Estimated by a model fitted to DFT

With ML-HSE06, we obtain for Se on C's site next to a vacancy of Si in 3C-SiC in F-43m a binding energy of the neutral pair of 5.12 eV.
Calculations on a complex of strontium replacing a silicon atom and a copper atom at an interstitial site in α-quartz SiO2 with ML-HSE06 yield a binding energy of the +1 complex of 2.77 eV.
With ML-HSE06, we obtain for diffusing C interstitials in the +4 charge state in Cu2O in Pn-3m (cuprite) a rate-limiting migration barrier of 1.43 eV.
Calculations on F on O's site next to S on O's site in α-quartz GeO2 with estimated HSE06 yield a complex binding energy, F_O(-1) + S_O(0) → F_O–S_O(-1) of 0.7 eV.
Calculations on diffusing W interstitials [+3] in TiO2 (anatase) with estimated r2SCAN yield a diffusion barrier of 1.63 eV.
Calculations on substitutional Sc on the Zr site paired with the Fe_i defect at nearest-neighbour distance in monoclinic ZrO2 with surrogate HSE06 yield a binding energy for all-neutral constituents of 3.58 eV.
Calculations on an iron interstitial beside a vacant silicon site in SiGe, ordered as zinc blende (the real alloy is random) with ML-predicted HSE06 (remark: shallow levels aren't counted) yield a ε(-1/-2) − E_V of 0.72 eV.
Calculations on Sb migration by the interstitial mechanism in ZnSe in F-43m (zinc-blende, charge +1) with ML-r2SCAN yield a migration barrier of 0.73 eV.
Calculations on Ca on In's site next to Zr on In's site in bixbyite In2O3 with ML-estimated HSE06 yield a reaction energy gain for Ca_In(-1) + Zr_In(+1) → Ca_In–Zr_In(0) of 0.54 eV.
Calculations on the nearest-neighbour pair of the N_i defect and the V_Si defect in diamond cubic Si in Fd-3m with ML-HSE06 (remark: shallow levels aren't counted) yield a ε(+1/0) − E_V of 0.29 eV.
With surrogate HSE06, we obtain for Sn on Ga's site next to interstitial K in zinc-blende GaAs (remark: shallow levels aren't counted) a ε(+2/0) referenced to the valence band edge of 1.25 eV.
With surrogate HSE06, we obtain for a nearest-neighbor pair of interstitial N and a K interstitial in monoclinic HfO2 a complex binding energy with E_F at the host's own trapped hole's level of -0.22 eV.
Calculations on Cu on interstitial sites carrying total charge +1 in WSe2 in P63/mmc (bulk 2H) with ML-predicted HSE06 yield a migration barrier of 0.61 eV.
Calculations on Ar_int in the 0 charge state in Y2O3 (bixbyite) with estimated HSE06 yield a migration barrier of 1.23 eV.
With ML-predicted HSE06, we obtain for substitutional Sc on the Al site and one Li atom in an interstitial position side by side in 2H-AlN a binding energy of the complex formed via Sc_Al(0) + Li_i(+1) → Sc_Al–Li_i(+1) of 0.18 eV.
With ML-HSE06, we obtain for the 1NN complex of the N_O substitutional defect with one F atom in place of a host O atom in bixbyite Sc2O3 a binding energy (Fermi level at mid-gap) of 0.38 eV.